Surrogate-model predictions

With ML-estimated HSE06, we obtain for P on the Al site next to interstitial Li in α-Al2O3 a binding energy of the pair in charge state -1 of 1.76 eV.

With ML-estimated HSE06, we obtain for the Sr_Ga-V_O complex in monoclinic Ga2O3 a binding energy for E_F pinned at the conduction band's bottom of 0.54 eV.

Calculations on the nearest-neighbour configuration of one Zr atom in place of a host Hf atom and the W_Hf substitutional defect in polar orthorhombic HfO2 with ML-predicted HSE06 yield an energy lowering upon pairing, W_Hf(-5) + Zr_Hf(-1) → W_Hf–Zr_Hf(-6) of -0.04 eV.

With ML-HSE06, we obtain for the N-on-S substitution immediately neighbouring Si at a site normally held by W in bulk 2H-WS2 a complex binding energy, N_S(-1) + Si_W(-2) → N_S–Si_W(-3) of -1.07 eV.

With ML-predicted HSE06, we obtain for the nearest-neighbour configuration of the Y-on-Sc substitution and the Mg_Sc substitutional defect in bixbyite Sc2O3 a charge-neutral pair binding energy of 0.15 eV.

Calculations on a Cl_O substitution next to Sn at a Mg site in rock-salt MgO with surrogate HSE06 yield a binding energy of the neutral pair of 0.93 eV.

With surrogate HSE06, we obtain for the nearest-neighbour configuration of Mn at a site normally held by Zr and the Sn_Zr substitutional defect in monoclinic ZrO2 a binding energy (positive if they attract) (Mn_Zr(-2) + Sn_Zr(-2) → Mn_Zr–Sn_Zr(-4)) of -0.54 eV.

Calculations on the 1NN complex of O substituting for Se with a single F atom replacing Se in zinc-blende ZnSe (space group F-43m) with surrogate HSE06 yield a binding energy (positive if they attract) (between neutral defects) of 0.24 eV.

With ML-predicted HSE06, we obtain for C on Te's site next to F on Te's site in zinc-blende CdTe (space group F-43m) a pair binding energy (C_Te(-2) + F_Te(+1) → C_Te–F_Te(-1)) of 0.71 eV.

With ML-estimated HSE06, we obtain for the Re-on-Ga substitution directly beside interstitial N in zinc-blende GaSb (space group F-43m) a binding energy (positive if they attract) (Re_Ga(0) + N_i(-1) → Re_Ga–N_i(-1)) of 0.52 eV.

With ML-predicted HSE06, we obtain for Sr occupying one Ga site and Ag at a site normally held by Ga on neighbouring sites in wurtzite GaN a binding energy with pair and constituents neutral of 0.61 eV.

With ML-estimated HSE06, we obtain for the P_As-Be_i complex in zinc-blende AlAs a binding energy in the neutral charge state of 0.3 eV.

With surrogate HSE06, we obtain for copper replacing a hafnium atom paired with iron at a hafnium site in Hf0.5Zr0.5O2 in hafnia's polar orthorhombic form, with Hf and Zr in alternate (001) planes a binding energy (positive if they attract) (Cu_Hf(0) + Fe_Hf(0) → Cu_Hf–Fe_Hf(0)) of 0.57 eV.

Calculations on P in place of one In atom next to a W atom occupying a Zn site in crystalline InGaZnO4, with Ga and Zn ordered in rows with ML-estimated HSE06 yield an energy gain upon P_In(0) + W_Zn(+2) → P_In–W_Zn(+2) of 0.36 eV.

With ML-HSE06, we obtain for a Cr_i interstitial beside substitutional Mg on the C sublattice in 4H-SiC a binding energy of the neutral pair of 3.61 eV.

With ML-predicted HSE06, we obtain for a single Mn interstitial directly beside O on the N sublattice in wurtzite AlN (space group P63mc) a E_B (neutral) of 1.22 eV.

With surrogate HSE06, we obtain for Ga on the O site next to P on the O site in α-quartz SiO2 (space group P3221) a complex binding energy for total charge +2 of 2.64 eV.

Calculations on the Cl_i-F_i complex in bixbyite In2O3 with ML-HSE06 yield a complex binding energy for total charge 0 of 0.71 eV.

Calculations on the nearest-neighbour pair of one C atom in an interstitial position and the Be-on-Ti substitution in rutile TiO2 (space group P42/mnm) with surrogate HSE06 yield a complex binding energy, Be_Ti(-2) + C_i(+2) → Be_Ti–C_i(0) of 1.56 eV.

With ML-predicted HSE06, we obtain for a silver atom occupying a germanium site paired with a missing germanium atom in Ge-I an energy lowering upon pairing, Ag_Ge(-1) + v_Ge(-1) → Ag_Ge–v_Ge(-2) of 2.03 eV.

With ML-predicted HSE06, we obtain for a Fe_i interstitial beside a Se atom occupying a P site in cubic GaP a complex binding energy for total charge +2 of -0.47 eV.

Calculations on the Co interstitial in the first coordination shell of substitutional P on the Ge site in quartz-type GeO2 with ML-HSE06 yield a pair binding energy (P_Ge(+1) + Co_i(+1) → P_Ge–Co_i(+2)) of -0.71 eV.

Calculations on F on O's site next to P on O's site in Cu2O (space group Pn-3m) with surrogate HSE06 yield a pair binding energy at total charge 0 of 0.51 eV.

Calculations on the nearest-neighbour pair of a vacant Be site and the Si_O substitutional defect in bromellite (BeO) with ML-HSE06 yield a binding energy when E_F lies at the conduction band's bottom of -0.9 eV.

With ML-estimated HSE06, we obtain for the P_Ge substitutional defect with a single N atom replacing Ge as its nearest neighbour in SiGe, ordered as zinc blende (the real alloy is random) a binding energy (positive if they attract) (Fermi level at the valence band's top) of -0.21 eV.

With ML-HSE06, we obtain for an interstitial Li atom and an interstitial Li atom on neighbouring sites in diamond cubic Si a complex binding energy with E_F at the conduction band's bottom of -0.03 eV.

Calculations on an O atom at an interstitial site beside substitutional In on the Si sublattice in β-Si3N4 with ML-HSE06 yield a neutral binding energy of 0.71 eV.

With estimated HSE06, we obtain for a complex of a Cl_N substitution and Mg at a B site in bulk hexagonal BN a complex binding energy with E_F at the valence band's top of 1.1 eV.

Calculations on a nearest-neighbor pair of a Cl atom at an interstitial site and Cl at an As site in zinc-blende GaAs (space group F-43m) with ML-estimated HSE06 yield a binding energy at E_F = mid-gap of 1.48 eV.

With ML-estimated HSE06, we obtain for the Hf_Zn-Ni_Zn complex in wurtzite ZnO an energy gain upon Hf_Zn(+2) + Ni_Zn(0) → Hf_Zn–Ni_Zn(+2) of -0.04 eV.

Calculations on Sn occupying one C site paired with Sc substituting for C at nearest-neighbour distance in diamond with ML-estimated HSE06 yield a binding energy (positive if they attract) (Fermi level at mid-gap) of 1.28 eV.